Estimates, from a fitted model

Each compound, then its ML-estimated band gap [eV]
IrSiSe | 1.2
Dy2W2O7 [#227] | 0.34
SbO2F | 3.6
WS1.53Te0.47 [#187] | 1.8
Al2In3SnSbTe10 | 0.9
InAgSnS4 | 1.6
Li4.68Co0.32TeO6 | 2.9
TbAgSeO | 2.1
Na3Ta2AsS11 | 2.2
CaCe2Te4 | 1.4
BaY2Ta2O9 | 4.4
Ba3In2P1.6As2.4O16 | 3.8
Rb4Sb9S9 [#2] | 1.7
TbMoBrO4 | 2.8
NaNdSe2 | 2.8
S4C | 2.9